Estimated by a model fitted to DFT

Task: estimate the ML-predicted DFT-HSE06 result for Ta on Hf's site next to interstitial Cu in HfO2 (Pca21).
Answer: Eb (positive = bound) for n-type limit, EF = Ec -0.04 eV

Q: What does ML-estimated DFT-HSE06 give for As migration by the vacancy mechanism in Al2O3 (C2/m) (θ-phase, on O's site, paired with a vacancy of O, charge +3)?
A: The migration barrier is 2.67 eV.